Values estimated by a neural network for known or invented materials (not calculations).

formula & space group & system & theory & migration barrier [eV] \\
\hline
gallium iron rhodium oxide GaFe6RhO2 & No. 6 & O vacancy (v_O) diffusion, path: the easiest & ML-r²SCAN on a learned potential's paths & 1.6 \\
LiY2CuTe2Se5 & P21/c & Cu migration by the vacancy mechanism, charge: 1, path: the easiest & ML-r²SCAN on a learned potential's paths & 0.7 \\
Hf5Ti15Ge12 & P63/mcm & Hf migration by the interstitial mechanism, path: the easiest & ML-r²SCAN on a learned potential's paths & 1.0 \\
CaTiO3 & Pnma & Ca migration by the vacancy mechanism, charge: 3, path: the easiest & ML-HSE06 on a learned potential's paths & 2.9 \\
dilanthanum tritelluride & No. 70 & La vacancy (v_La) diffusion, ion charge: 3, path: the easiest & ML-HSE06 on a learned potential's paths & 1.2 \\
Sm2CoPO6 & No. 14 & Sm vacancy (v_Sm) diffusion, ion charge: 3, path: the easiest & ML-r²SCAN+U on a learned potential's paths & 3.5 \\
ordered Mg2CoSi1.5Ge0.5Ag3Te8 & No. 1 & Co vacancy (v_Co) diffusion, ion charge: 1, path: the easiest & ML-r²SCAN on a learned potential's paths & 1.4 \\
magnesium indium gallium oxide Mg4InGaO7 & No. 194 & Mg vacancy (v_Mg) diffusion, ion charge: 2, path: the easiest & ML-r²SCAN on a learned potential's paths & 1.4 \\
CaPt2Bi2 intermetallic & No. 11 & Bi vacancy (v_Bi) diffusion, path: the easiest & ML-r²SCAN on a learned potential's paths & 0.9 \\
barium tin oxide Ba5Sn8O21 & No. 15 & Ba vacancy (v_Ba) diffusion, ion charge: 2, path: the easiest & ML-HSE06 on a learned potential's paths & 1.6 \\
barium zinc oxysulfide & No. 156 & O vacancy (v_O) diffusion, ion charge: -2, path: the easiest & ML-r²SCAN on a learned potential's paths & 0.8 \\
half-Heusler GdPdBi & - & Gd vacancy (v_Gd) diffusion, path: the easiest & ML-HSE06 on a learned potential's paths & 2.0 \\
Ca4Al6CrO16 & I-4 & O migration by the vacancy mechanism, charge: -2, path: the easiest & ML-r²SCAN on a learned potential's paths & 0.8 \\
LiMnInF6 & P321 & Li migration by the vacancy mechanism, charge: 1, path: the easiest & ML-r²SCAN+U on a learned potential's paths & 0.8 \\
Y5Ba3O & P63/mcm & O migration by the vacancy mechanism, path: the easiest & ML-r²SCAN on a learned potential's paths & 2.1 \\
Li3AlVCrO6 & No. 2 & Li diffusing interstitially, ion charge: 3, path: the easiest & ML-r²SCAN+U on a learned potential's paths & 0.3 \\
MgPtTe & F-43m & Pt migration by the interstitial mechanism, path: the easiest & ML-r²SCAN on a learned potential's paths & 0.8 \\
strontium rhodium oxide Sr2RhO5 & No. 62 & Sr vacancy (v_Sr) diffusion, ion charge: 2, path: the easiest & ML-HSE06 on a learned potential's paths & 1.1 \\
tripotassium tetrathiovanadate & No. 217 & K vacancy (Va_K) diffusion, ion charge: 1, path: the easiest & ML-HSE06 on a learned potential's paths & 0.3 \\
AsSi2 & No. 141 & Si vacancy (v_Si) diffusion, path: the easiest & ML-r²SCAN on a learned potential's paths & 0.5 \\
ordered Al0.5Ga0.5Sn3.5Ge3.5 & No. 12 & Ge vacancy (v_Ge) diffusion, path: the easiest & ML-r²SCAN on a learned potential's paths & 1.0 \\
thallium cadmium chloride TlCd5Cl11 & No. 12 & Tl diffusing interstitially, ion charge: 1, path: the easiest & ML-HSE06 on a learned potential's paths & 0.6 \\
TlZn5Br11 & C2/m & Br migration by the vacancy mechanism, charge: -1, path: the easiest & ML-HSE06 on a learned potential's paths & 0.6 \\
Ba6CoCu intermetallic & No. 163 & Ba diffusing interstitially, path: the easiest & ML-r²SCAN on a learned potential's paths & 0.2 \\